Q: What does ML-DFT (r2SCAN) give for La3AcO6 (R-3) (at 300 K)?
A: The isotopically pure lattice thermal conductivity is 5.1 W/(m·K).

Q: What does ML-r²SCAN+rVV10 give for tetragonal Sr<sub>3</sub>Sc<sub>2</sub>Ta<sub>4</sub>Pb<sub>4</sub>O<sub>20</sub> (P-4m2)?
A: The hole mass is 1.15 m_0.